Compound & Space group & System & Functional & Remark & Result \\
\hline
NbSe2(0001) on an AgTaF6(102) substrate & - & - & ML-r2SCAN+rVV10 with HSE06 band edges & this method failed a lab check & ΦBn 3.26 eV \\
GaSb–InGaSb (In content 6.25%) heterointerface on InP(001) & - & - & ML-HSE06 + SOC & this method failed a lab check & valence band lineup (first layer measured from the second layer) -0.03 eV \\
P41212 SiO2(101) on P21/m V2O5(001) & - & - & ML-r2SCAN+rVV10 with HSE06 band edges & - & valence band lineup (film measured from the substrate) -0.09 eV \\
MnS & Pnma & temperature: 300 & ML-r2SCAN+rVV10 & - & average lattice thermal conductivity κL at 300 K without isotope scattering (Boltzmann transport equation, r2SCAN) 4.6 W/m-K \\
As56Ag7Se37 glass & - & - & ML-r2SCAN+rVV10 & a learned potential made the glass & ΔE_form 0.04 eV/atom \\
DyZn2Si2 & C2, monoclinic & - & ML-r²SCAN & - & resistivity ρ at 300 K 23.7 μΩ-cm \\
La32Bi7SbSe21O3 & R-3m, rhombohedral & - & ML-r²SCAN & - & bulk elastic modulus 66 GPa \\
Mn2LuTaO6 & R3 & - & ML-HSE06 & - & ε∞ 4.30 \\
Si(110)/MgIn interface & - & - & ML-r²SCAN & - & specific interfacial energy 0.72 J/m^2 \\
amorphous Al50Zr41K9 oxide & - & - & ML-r2SCAN+rVV10 & a learned potential made the glass & ΔE_form -3.38 eV/atom \\
PdTe2–single-layer MoTe2 interface & - & - & ML-r2SCAN+rVV10 with HSE06 band edges & this method failed a lab check & ΦBn 0.84 eV \\
Pt(111) in contact with BeO(10−10) & - & - & ML-r2SCAN+rVV10 with HSE06 band edges & - & ΦBn 6.16 eV \\
Sr4MgZrGe8Ir6 & Amm2, orthorhombic & - & ML-r²SCAN & - & ħω_p 3.30 eV \\
Lu3Ni2SbAu12 & R-3 & - & ML-r²SCAN & - & ħω_p 3.43 eV \\
Sn2CuMnO6 & C2/m, monoclinic & - & ML-r2SCAN+U and HSE06 & - & static dielectric constant κ 11.0 \\
GaAs(110)/LaRh3 interface & - & - & ML-r²SCAN & - & specific interfacial energy -0.39 J/m^2 \\
Si3Bi5Sb15Se2 & P-31m & - & ML-r2SCANh & - & predicted E_gap 0.56 eV \\
I4/mcm Ta2Si(101) on Fm-3m LaH2(110), fit 4 & - & - & ML-r2SCAN+rVV10 & this method failed a lab check & work of interfacial separation 2.16 J/m^2 \\
a-SiO2/(Zr,Ti)Ox/a-HfO2 (Zr:Ti = 75:25 in the interlayer) & - & - & ML-r²SCAN & a learned potential made the glass; this method failed a lab check; the HfO2 is largely crystalline & ΔVth -0.063 V \\
SrHf0.25Sn0.75O3/SrSnO3 on La0.5Y0.5Al0.25Lu0.75O3(001) & - & - & an ML model of a dielectric-dependent hybrid + SOC & this method failed a lab check & conduction band lineup (second layer measured from the first layer) -1.10 eV \\
TiCo2B4 (001) & Immm, orthorhombic & - & ML-r²SCAN & - & WF 5.02 eV \\
KMg8S10F15 & P1, triclinic & - & ML-r2SCAN+rVV10 & - & elastic shear modulus 23.4 GPa \\
Ta2MnCo3 & R-3m & - & ML-r²SCAN & - & ΔEf -0.14 eV/atom \\
39.9Nb2O5-60.1HfO2 glass (mol%) & - & - & ML-r2SCAN+rVV10 & a learned potential made the glass & E-modulus 95 GPa \\